Crystal & Symmetry & System & Theory & Remark & Result \\
\hline
amorphous Al87Sr13 oxide & - & - & ML-r2SCAN+rVV10 & a learned potential made the glass & formation energy relative to the pure elements -3.25 eV atom⁻¹ \\
In0.875Al0.125As/Al0.75Ga0.25Sb on InAs(001) & - & - & ML-HSE06 with spin–orbit coupling & this method failed a lab check & E$_v$(In$_{0.875}$Al$_{0.125}$As) - E$_v$(Al$_{0.75}$Ga$_{0.25}$Sb) -0.38 eV \\
PdZnS$_2$ & P3m1 & at 300 kelvin & ML-r2SCAN+rVV10 & - & κ$_{lat}$ without phonon-isotope scattering 12.2 W/(m K) \\
cubic CaS(100) on top of oP$_{10}$-CrB$_4$(001) & - & - & ML-r2SCAN+rVV10 & this method failed a lab check & W$_{sep}$ 1.09 J/m2 \\
Ag$_2$CuLa$_3$ & Cmmm & - & ML-r2SCAN, from the Fermi surface & - & mean intraband plasma frequency 4.40 eV \\
CoGdTeO$_6$ & P$\bar{3}$1c & - & ML-r²SCAN & - & bulk modulus B$_0$ 164 GPa \\
AlOF (aluminium oxyfluoride) & Fddd & (0 1 1) surface plane, from the bulk band edges & ML-r²SCAN & - & IP 9.54 eV \\
CuScO2 & R-3m & N on O's site, in the growth that favours it most & ML-r2SCAN with HSE06 band edges & further charges may be stable & defect formation energy E^f for a mid-gap Fermi level 3.21 eV \\
Cu$_3$Sm$_3$Sb$_4$ & I$\bar{4}$3d & neutral vacant Cu site (Vac$_{\mathrm{Cu}}$), copper chemical potential at its upper limit & ML-r2SCAN+rVV10 & - & defect formation energy 0.51 eV \\
SnRuCo & P4/nmm & - & ML-r²SCAN & - & heat of formation 0.10 eV atom⁻¹ \\
Nb$_3$In/AlN(000$\bar{1}$) Schottky junction & - & - & ML-r²SCAN & - & interface energy per unit area 1.97 J/m2 \\
Ta$_4$PdCs$_6$Br$_{28}$ & P$\bar{1}$ & - & ML-r2SCAN+rVV10 & - & bulk modulus B$_0$ 12.8 GPa \\
CaMgO$_2$ (calcium magnesium oxide) & Cmmm & - & ML-r²SCAN & - & m$_h$* 1.38 m_e \\
KBaP$_3$O$_9$·3H$_2$O & P$\bar{1}$ & - & ML-DD-r2SCANH with spin-orbit coupling & - & estimated band gap E$_g$ 10.09 eV \\
CuSbS$_3$ & R$\bar{3}$ & Cl substitutional on S (Cl$_{\mathrm{S}}$) & ML-r2SCAN+rVV10 with HSE06 band edges & further charges may be stable & acceptor level (1-/0) above E$_v$ 0.84 eV \\
Nb$_2$TiS$_2$ & C2/c & - & ML-r²SCAN & - & ρ(300 K) 113 μΩ cm \\
Ba3Fe3NbGe2O14 & P321 & at 300 K & ML-r2SCAN+U & - & κ$_{lat}$ without phonon-isotope scattering 2.06 W/(m K) \\
Na$_2$CuO$_2$ & I4$_1$/amd & neutral vacant O site (Vac$_{\mathrm{O}}$), oxygen chemical potential at its upper limit & ML-r2SCAN+rVV10 & - & defect formation energy 3.24 eV \\
Fe$_7$Nb & P$\bar{6}$m2 & neutral vacant Fe site (Vac$_{\mathrm{Fe}}$), iron chemical potential at its upper limit & ML-r²SCAN & - & defect formation energy 1.70 eV \\
W & Im-3m & dilute Y solute & ML-r²SCAN & - & solution energy relative to the elemental solute 2.49 eV \\
Sb3La on amorphous SiO2 & - & - & ML-r²SCAN & a learned potential made the glass; this method failed a lab check & effective work function (EWF) 3.66 eV \\
ZrY$_4$Si$_3$ (0 0 1) surface & I4/mcm & - & ML-r²SCAN & - & γ$_{surf}$ 1.26 J/m2 \\
InPdLa$_6$ & I4/mmm & - & ML-r²SCAN & - & Drude plasma energy ħΩ_p 2.70 eV \\
MnNi2SO2 & Immm & temperature: 300 & ML-r²SCAN & - & average LTC at 300 K excluding isotope scattering, from r2SCAN Boltzmann transport calculations 7.1 W/(m K) \\